1L ZrS2 on a Mg(10-10) electrode / ML-r2SCAN+rVV10 / unrelaxed work of separation W_sep: 1.13 J/m^2
1L SnS2 on a 1T-TaSe2 electrode / ML-r2SCAN+rVV10 / unrelaxed work of separation W_sep: 0.24 J/m^2
1L MoSe2 on a Ta2Se electrode / ML-r2SCAN+rVV10 / unrelaxed work of separation W_sep: 0.35 J/m^2
monolayer BiOBr on NiAl(110) / ML-r2SCAN+rVV10 / unrelaxed work of separation W_sep: 0.28 J/m^2
1L GaSe on a Rh(111) electrode / ML-r2SCAN+rVV10 / unrelaxed work of separation W_sep: 1.15 J/m^2
1L PbI2 on a Cd(0001) electrode / ML-r2SCAN+rVV10 / unrelaxed work of separation W_sep: 0.26 J/m^2
1L MoSe2 on an Ir(100) electrode / ML-r2SCAN+rVV10 / unrelaxed work of separation W_sep: 1.51 J/m^2
1L MoSSe (Se side down) on a PdBi2 electrode / ML-r2SCAN+rVV10 / unrelaxed work of separation W_sep: 0.35 J/m^2
1L PdSe2 on a Pd(110) electrode / ML-r2SCAN+rVV10 / unrelaxed work of separation W_sep: 1.90 J/m^2
1L WSSe (S side down) on a Ni(100) electrode / ML-r2SCAN+rVV10 / unrelaxed work of separation W_sep: 1.52 J/m^2
1L GeS on a Sn(101) electrode / ML-r2SCAN+rVV10 / unrelaxed work of separation W_sep: 0.46 J/m^2
1L ZrNCl on a TaN(110) electrode / ML-r2SCAN+rVV10 / unrelaxed work of separation W_sep: 1.57 J/m^2
1L InSe on a Ru(11-20) electrode / ML-r2SCAN+rVV10 / unrelaxed work of separation W_sep: 4.27 J/m^2
1L TiS3 on a Ti3C2Cl2 electrode / ML-r2SCAN+rVV10 / unrelaxed work of separation W_sep: 0.28 J/m^2
1L ZrS2 on an Au(100) electrode / ML-r2SCAN+rVV10 / unrelaxed work of separation W_sep: 0.73 J/m^2
monolayer ZrSe3 on Cd(0001) / ML-r2SCAN+rVV10 / unrelaxed work of separation W_sep: 0.80 J/m^2